Rough figures, taken from calculations and perturbed at random.

Approximate r2SCAN predicts the energy to transfer the dopant from the InP interior to the interface for Sn replacing Ga or In at the interface of In0.5Ga0.5As grown on InP(001) (sheet concentration of 1.43×10¹⁴ atoms/cm²) to be -0.28 eV.
For reference, the approximate r2SCAN+rVV10 with HSE06 band edges E_c(ZrNI) - E_c(BiBrTe) for 1L-zirconium nitride iodide/1L-BiBrTe is about 0.03 eV.
The approximate HSE06 functional places the segregation energy relative to bulk silicon for P in place of Ge or Si at the interface of Si0.5Ge0.5 on Si(110) (1.19×10¹⁴ per cm²) (remark: the alloy is an ordered stand-in) at 0.00 eV.
In approximate r2SCAN, the solute-vacancy binding energy (positive = attractive) associated with Ni migration by the vacancy mechanism in Ti (P63/mmc, hcp, on Ti's site, paired with a vacancy of Ti) is about 0.1 eV.
The approximate HSE06 data give the metastable trap depth E_c − E_t (0/+1) for an oxygen divacancy (V_{O}–V_{O}) in alpha-SnO as about 0.62 eV.
The approximate HSE06 number for the impurity transfer energy from bulk GaAs to bulk AlAs of Sc replacing Al or Ga at the interface of AlAs grown on GaAs(001) (sheet concentration of 1.56×10¹⁴ atoms/cm²) is about -0.1 eV.
If approximate HSE06 + SOC is used for the AlGaP (Al fraction 0.25)–GaAsP (P fraction 0.75) heterointerface on a (001) Al0.3125Ga0.6875P substrate, the resulting E_v(Al0.25Ga0.75P) - E_v(GaAs0.25P0.75) is about -0.40 eV.
For reference, the approximate HSE06 trap level E_t − E_v (-1/0) for C on Si's site next to N on Si's site in diamond cubic Si (Fd-3m) is 0.6 eV.
Here the work of separation for dicobalt silicide (101) [Pnma] grown on yttrium fluorosulfide (0001) [P63/mmc] (remark: this method failed a lab check: work of separation) is given by approximate r2SCAN+rVV10 as 1.01 J/m².
Density functional theory with approximate r2SCAN+rVV10 with HSE06 band edges puts the E_v(GaTe) - E_v(SnS) for 1L-tin monosulfide/1L-gallium telluride (remark: this method failed a lab check: barrier for holes) at about -0.85 eV.
In the approximate HSE06 description of Zn on In's site next to interstitial H in bixbyite In2O3 (Ia-3), the binding energy of the complex for Zn_{In}^{0} + H_{i}^{+1} → (Zn_{In}–H_{i})^{+1} (energy released on pairing) is about 0.5 eV.
The approximate r2SCAN functional places the impurity transfer energy from bulk In0.5Ga0.5As to bulk In0.5Al0.5As for Zn in place of Al, Ga or In at the interface of In0.5Al0.5As on In0.5Ga0.5As(001) (1.44×10¹⁴ per cm²) at about 0.21 eV.
Approximate HSE06 trap level E_t − E_v (-1/0) for a complex of a boron-on-nitrogen antisite defect and beryllium incorporated on the boron sublattice (B_{N}–Be_{B}) in h-BN (P63/mmc, No. 194): about 2.88 eV.
The short answer is that the approximate r2SCAN+rVV10 work of separation for R-3m GeSb2Te4(0001) on Fm-3m Mg2Si(111) is about 0.84 J/m².
Q: What is the approximate HSE06 metastable trap depth E_c − E_t (-4/-3) for a zirconium vacancy (V_{Zr}) in tetragonal ZrSiO4 (I41/amd, No. 141) (remark: v_Zr(-4) may not be converged)? A: about 4.5 eV.
